Values estimated by a neural network (not calculations).

We ran ML-r²SCAN on Pb2CoWO6(011) in P1 and found that its estimated surface band gap is 2.13 eV.
We ran ML-r²SCAN on AgHg2GaS4(001) in I-42m and found that its estimated surface band gap is 0.54 eV.
When the (100) surface of Ga4SnO7 in Pnma is calculated with ML-r²SCAN, the estimated surface band gap is 2.84 eV.
When Ga8Nb7PO32(010) in Cm is calculated with ML-r²SCAN, the estimated surface band gap is 2.95 eV.
When Na2MgSiPb4Se8(100) in Cmc21 is calculated with ML-r²SCAN, the estimated surface band gap is 1.55 eV.
When ZnCN2(10-14) in R-3m is calculated with ML-r²SCAN, the estimated surface band gap is 2.61 eV.
When PbGeO3(010) in P21/m is calculated with ML-r²SCAN, the estimated surface band gap is 2.87 eV.
When the (1-20) surface of LaYTl2Te2S2 in P1 is calculated with ML-r2SCAN+rVV10, the estimated surface band gap is 1.35 eV.